Machine-learning estimates, not calculations

Within ML-DFT-HSE06, a B substitutional on Hf paired with a Ti substitutional on Hf in polar orthorhombic hafnium oxide [Pca2_1, No. 29] is found to have an E_bind (energy cost of separating the pair) for neutral defects of 0.38 eV.
Within ML-predicted DFT-HSE06, an Y substitutional on Ga paired with a Zr substitutional on Ga in zinc-blende gallium arsenide is found to have an E_bind (energy cost of separating the pair) for Y_Ga^× + Zr_Ga^• → (Y_Ga-Zr_Ga)^• of 0.02 eV.